the β-AlGa₀.₇₅In₀.₂₅O₃/β-AlGaO₃ heterojunction, pseudomorphic on β-Ga₂O₃(2̄01) was studied in an ML model of a dielectric-dependent hybrid + spin-orbit coupling (remark: this method failed a lab check), where its electron barrier from the first layer into the second equals 0.18 eV.
the β-Al₁.₂₅In₀.₅Ga₀.₂₅O₃/β-Ga₂O₃ heterojunction, pseudomorphic on β-Al₀.₂₅Ga₁.₇₅O₃(001) was studied in an ML model of a dielectric-dependent hybrid + spin-orbit coupling (remark: this method failed a lab check), where its electron barrier from the first layer into the second equals -0.41 eV.
the SrHfO₃/SrSnO₃ heterojunction, pseudomorphic on LaAl₀.₂₅In₀.₇₅O₃(001) was studied in an ML model of a dielectric-dependent hybrid + spin-orbit coupling (remark: this method failed a lab check), where its electron barrier from the first layer into the second equals -2.38 eV.
Within an ML model of a dielectric-dependent hybrid + spin-orbit coupling, the β-Al₀.₅In₀.₂₅Ga₁.₂₅O₃/β-Ga₀.₅Al₁.₅O₃ heterojunction, pseudomorphic on β-Ga₂O₃(2̄01) (remark: this method failed a lab check) is found to have an electron barrier from the first layer into the second of 0.92 eV.
the Sr₀.₅Ba₀.₅ZrO₃/LaY₀.₅Ga₀.₅O₃ heterojunction, pseudomorphic on SrTiO₃(001) was studied in an ML model of a dielectric-dependent hybrid + spin-orbit coupling (remark: this method failed a lab check), where its electron barrier from the first layer into the second equals 1.72 eV.
Within an ML model of a dielectric-dependent hybrid + spin-orbit coupling, the La₀.₅Bi₀.₅Al₀.₅Sc₀.₅O₃/KTaO₃ heterojunction, pseudomorphic on KTaO₃(001) (remark: this method failed a lab check) is found to have an electron barrier from the first layer into the second of -0.89 eV.
Within an ML model of a dielectric-dependent hybrid + spin-orbit coupling, the PbTi₀.₅Sn₀.₅O₃/PbTiO₃ heterojunction, pseudomorphic on SrTiO₃(001) (remark: this method failed a lab check) is found to have an electron barrier from the first layer into the second of -0.46 eV.
Within an ML model of a dielectric-dependent hybrid + spin-orbit coupling, the BaTi₀.₅Hf₀.₅O₃/CaHfO₃ heterojunction, pseudomorphic on LaInO₃(001) (remark: this method failed a lab check) is found to have an electron barrier from the first layer into the second of 1.98 eV.
Within an ML model of a dielectric-dependent hybrid + spin-orbit coupling, K0.5Ag0.5NbO3/La0.5Y0.5ScO3 on SrSnO3(001) (remark: this method failed a lab check) is found to have an electron barrier from the first layer into the second of 3.13 eV.
Within an ML model of a dielectric-dependent hybrid + spin-orbit coupling, the LaY₀.₅Al₀.₅O₃/Y₀.₅La₀.₅LuO₃ heterojunction, pseudomorphic on BiInO₃(001) (remark: this method failed a lab check) is found to have an electron barrier from the first layer into the second of 0.14 eV.
the SrSn₀.₇₅Zr₀.₂₅O₃/KNb₀.₂₅Ta₀.₇₅O₃ heterojunction, pseudomorphic on SrTiO₃(001) was studied in an ML model of a dielectric-dependent hybrid + spin-orbit coupling (remark: this method failed a lab check), where its electron barrier from the first layer into the second equals -1.84 eV.
the BaTi₀.₇₅Sn₀.₂₅O₃/AgTaO₃ heterojunction, pseudomorphic on SrZrO₃(001) was studied in an ML model of a dielectric-dependent hybrid + spin-orbit coupling (remark: this method failed a lab check), where its electron barrier from the first layer into the second equals 0.30 eV.
Sr0.5Pb0.5HfO3/K0.5Na0.5NbO3 on NdScO3(001) was studied in an ML model of a dielectric-dependent hybrid + spin-orbit coupling (remark: this method failed a lab check), where its electron barrier from the first layer into the second equals -1.89 eV.
Within an ML model of a dielectric-dependent hybrid + spin-orbit coupling, the Bi₀.₅Y₀.₅LuO₃/Ag₀.₅K₀.₅TaO₃ heterojunction, pseudomorphic on BaHf₀.₇₅Sn₀.₂₅O₃(001) (remark: this method failed a lab check) is found to have an electron barrier from the first layer into the second of -1.35 eV.
Within an ML model of a dielectric-dependent hybrid + spin-orbit coupling, the BiInO₃/Pb₀.₅Sr₀.₅TiO₃ heterojunction, pseudomorphic on PbZr₀.₅Hf₀.₅O₃(001) (remark: this method failed a lab check) is found to have an electron barrier from the first layer into the second of -0.70 eV.
the KSb₀.₂₅Nb₀.₇₅O₃/Ba₀.₅Sr₀.₅Sn₀.₅Ti₀.₅O₃ heterojunction, pseudomorphic on PbZrO₃(001) was studied in an ML model of a dielectric-dependent hybrid + spin-orbit coupling (remark: this method failed a lab check), where its electron barrier from the first layer into the second equals 1.55 eV.
Within an ML model of a dielectric-dependent hybrid + spin-orbit coupling, LaSc0.75In0.25O3/Sr0.5Pb0.5HfO3 on LaSc0.75In0.25O3(001) (remark: this method failed a lab check) is found to have an electron barrier from the first layer into the second of -1.47 eV.
the K₀.₅Ag₀.₅Nb₀.₅Sb₀.₅O₃/NaSbO₃ heterojunction, pseudomorphic on Sr₀.₅Pb₀.₅SnO₃(001) was studied in an ML model of a dielectric-dependent hybrid + spin-orbit coupling (remark: this method failed a lab check), where its electron barrier from the first layer into the second equals -1.78 eV.
the KNbO₃/Ca₀.₅Sr₀.₅ZrO₃ heterojunction, pseudomorphic on KTa₀.₅Nb₀.₅O₃(001) was studied in an ML model of a dielectric-dependent hybrid + spin-orbit coupling (remark: this method failed a lab check), where its electron barrier from the first layer into the second equals 2.66 eV.
Within an ML model of a dielectric-dependent hybrid + spin-orbit coupling, the KTaO₃/CaGeO₃ heterojunction, pseudomorphic on NaTaO₃(001) (remark: this method failed a lab check) is found to have an electron barrier from the first layer into the second of 0.22 eV.
PbZr0.25Ti0.75O3/BaSn0.25Ge0.75O3 on CaSnO3(001) was studied in an ML model of a dielectric-dependent hybrid + spin-orbit coupling (remark: this method failed a lab check), where its electron barrier from the first layer into the second equals -1.72 eV.
the PbTiO₃/LaScO₃ heterojunction, pseudomorphic on SrTiO₃(001) was studied in an ML model of a dielectric-dependent hybrid + spin-orbit coupling (remark: this method failed a lab check), where its electron barrier from the first layer into the second equals 2.80 eV.
CaHfO3/CaHf0.25Ti0.75O3 on KTa0.5Nb0.5O3(001) was studied in an ML model of a dielectric-dependent hybrid + spin-orbit coupling (remark: this method failed a lab check), where its electron barrier from the first layer into the second equals -2.35 eV.
Within an ML model of a dielectric-dependent hybrid + spin-orbit coupling, the Pb₀.₅Ca₀.₅GeO₃/La₀.₅Bi₀.₅Al₀.₂₅Sc₀.₇₅O₃ heterojunction, pseudomorphic on PbZr₀.₅Hf₀.₅O₃(001) (remark: this method failed a lab check) is found to have an electron barrier from the first layer into the second of 2.04 eV.